formula; symmetry; method; remark; result
amorphous Sn52Te7Se41; -; ML-r2SCAN+rVV10; a learned potential made the glass; energy of formation from the elements -0.2 eV per atom
K3Rb6TiIn2F18; P-1; ML-r2SCAN+U; without LO-TO splitting; highest phonon wavenumber at q = 0 (without LO–TO splitting) 517 cm^-1